Estimated by a model fitted to DFT

At the surrogate r2SCAN+rVV10 level, the Ti3Ge(110) (I-4)/Mo2C(010) (Pbcn) interface shows an ideal work of separation (W_sep) of 5.29 J/m^2.
At the surrogate r2SCAN+rVV10 level, the LaAsTe(001) (Pnma)/RbTbSe2(10-11) (R-3m) interface shows an ideal work of separation (W_sep) of 0.75 J/m^2.
At the surrogate r2SCAN+rVV10 level, the Rh(001)/ZrO2(110) (polar orthorhombic hafnia structure) interface (remark: this method failed a lab check: a work of adhesion's change between two substrates) shows a separation work of 1.82 J/m^2.
According to surrogate r2SCAN+rVV10, Ag(111) on Zr-ended SrZrO3(010) (orthorhombic perovskite structure) (remark: this method failed a lab check: a work of adhesion's change between two substrates) has a separation work of 0.89 J/m^2.
At the surrogate r2SCAN+rVV10 level, I4/mmm In(101) on P4/mmm Sr2Nb5O9(001) shows an ideal work of separation (W_sep) of 0.91 J/m^2.
At the surrogate r2SCAN+rVV10 level, the Pd(001)/TiC(001) (rock salt type) interface (remark: this method has passed no lab check, and failed one on pairs that react) shows a separation work of 2.92 J/m^2.
According to surrogate r2SCAN+rVV10, the K(110) (Im-3m)/Au(100) (Fm-3m) interface has an ideal work of separation (W_sep) of 1.34 J/m^2.
According to surrogate r2SCAN+rVV10, the Ho2O2Se(0001) (P-3m1)/CaZnF4(112) (I41/a) interface has an ideal work of separation (W_sep) of 1.37 J/m^2.
According to surrogate r2SCAN+rVV10, the ErMg(111) (Pm-3m)/TiW(111) (Fd-3m) [bcc (111)] interface has an ideal work of separation (W_sep) of 3.62 J/m^2.
At the surrogate r2SCAN+rVV10 level, the ZnGeN2(100) (Pna21)/Na2O(111) (Fm-3m) interface shows an ideal work of separation (W_sep) of 1.09 J/m^2.
At the surrogate r2SCAN+rVV10 level, Fm-3m Pt(100) on Amm2 BaTiO3(100) (remark: this method failed a lab check: work of separation) shows an ideal work of separation (W_sep) of 2.14 J/m^2.
According to surrogate r2SCAN+rVV10, the LaMg(100) (Pm-3m)/YbIn(100) (Pm-3m) interface has an ideal work of separation (W_sep) of 2.13 J/m^2.
At the surrogate r2SCAN+rVV10 level, the ErMg(100) (Pm-3m)/Pd2Ge(11-21) (P-62m) interface shows an ideal work of separation (W_sep) of 3.25 J/m^2.
At the surrogate r2SCAN+rVV10 level, Fd-3m Pd13Te3(100) on F-43m AlSb(100) (remark: this method failed a lab check: work of separation) shows an ideal work of separation (W_sep) of 2.82 J/m^2.
At the surrogate r2SCAN+rVV10 level, Pnma Cr3C2(101) on P63/mmc Sm(0001) shows an ideal work of separation (W_sep) of 3.63 J/m^2.
At the surrogate r2SCAN+rVV10 level, I4/m Ti5Se4(100) on Fm-3m BaF2(110) (remark: this method failed a lab check: work of separation) shows an ideal work of separation (W_sep) of 0.35 J/m^2.
At the surrogate r2SCAN+rVV10 level, the Sb(0001) (R-3m)/Pr2O3(0001) (P-3m1) interface (remark: this method failed a lab check: work of separation) shows an ideal work of separation (W_sep) of 0.49 J/m^2.
According to surrogate r2SCAN+rVV10, the Rh(111) (Fm-3m)/YCuS2(001) (Pnma) interface (remark: this method failed a lab check: work of separation) has an ideal work of separation (W_sep) of 1.08 J/m^2.
According to surrogate r2SCAN+rVV10, the Ti2C(100) (Fd-3m)/BaZrO3(100) (Pm-3m) interface (remark: this method failed a lab check: work of separation) has an ideal work of separation (W_sep) of 2.89 J/m^2.
At the surrogate r2SCAN+rVV10 level, the Os(0001)/LaAlO3(10−10) (rhombohedral perovskite type) interface (remark: this method failed a lab check: a work of adhesion's change between two substrates) shows a separation work of 1.22 J/m^2.
At the surrogate r2SCAN+rVV10 level, the SrRuO3(100) (Pnma)/BaTiO3(110) (P4mm) interface (remark: this method failed a lab check: work of separation) shows an ideal work of separation (W_sep) of 3.24 J/m^2.
At the surrogate r2SCAN+rVV10 level, the ZrGe2(001) (Cmcm)/ZnAs(010) (Pbca) interface (remark: this method failed a lab check: work of separation) shows an ideal work of separation (W_sep) of 1.33 J/m^2.
At the surrogate r2SCAN+rVV10 level, the MgPd(100) (Pm-3m)/LaGa2(10-11) (P6/mmm) interface shows an ideal work of separation (W_sep) of 2.72 J/m^2.
At the surrogate r2SCAN+rVV10 level, P63/mmc Ti3Al(10-10) on Cmc21 MoP2(111) shows an ideal work of separation (W_sep) of 3.84 J/m^2.
According to surrogate r2SCAN+rVV10, the SrMnO3(100) (Pm-3m)/HfO2(100) (P42/nmc) interface has an ideal work of separation (W_sep) of 2.17 J/m^2.
According to surrogate r2SCAN+rVV10, the Li(110) (Im-3m)/TiSe2(0001) (P-3m1) interface has an ideal work of separation (W_sep) of 1.88 J/m^2.
At the surrogate r2SCAN+rVV10 level, the Rh(100) (Fm-3m)/HfC(100) (Fm-3m) interface shows an ideal work of separation (W_sep) of 3.77 J/m^2.
At the surrogate r2SCAN+rVV10 level, the Nb3Te4(10-10) (P63/m)/ZnAl2Se4(100) (I-4) interface (remark: this method failed a lab check: work of separation) shows an ideal work of separation (W_sep) of 0.75 J/m^2.
According to surrogate r2SCAN+rVV10, the Bi(0001) (R-3m)/YCuS2(001) (Pnma) interface (remark: this method failed a lab check: work of separation) has an ideal work of separation (W_sep) of 0.38 J/m^2.
At the surrogate r2SCAN+rVV10 level, Fm-3m SnTe(110) on Pnma YAlO3(001) shows an ideal work of separation (W_sep) of 0.56 J/m^2.
At the surrogate r2SCAN+rVV10 level, the Sr(111)/WSi-terminated W5Si3(110) (W5Si3 type) interface (remark: this method has passed no lab check, and failed one on pairs that react) shows a separation work of 2.06 J/m^2.
According to surrogate r2SCAN+rVV10, the PbTe(100) (Fm-3m)/Ag2SiS3(001) (P21/c) interface has an ideal work of separation (W_sep) of 0.59 J/m^2.